Rough figures, taken from calculations and perturbed at random.

Approximate r2SCAN+rVV10 predicts the interface separation energy for Pd(001)/ilmenite-type MgTiO3(10−14) (remark: this method failed a lab check: a work of adhesion's change between two substrates) to be about 1.26 J m-2.
Next is Ta(110)/fluorite-type BaF2(110) (remark: this method failed a lab check: a work of adhesion's change between two substrates), where approximate r2SCAN+rVV10 puts the interface separation energy at 0.58 J m-2.
Entry for Pd(001)/tugarinovite-type MoO2(010): approximate r2SCAN+rVV10 interface separation energy = 1.1 J m-2.
If you need the interface separation energy for CuAu(101)/fluorite-type PbF2(111) (remark: this method failed a lab check: a work of adhesion's change between two substrates), approximate r2SCAN+rVV10 gives about 0.46 J m-2.
The work of separation per unit area for F-43m YNiBi(110) on I-42d ZnGeP2(110), according to approximate r2SCAN+rVV10, is about 1.4 J m-2.
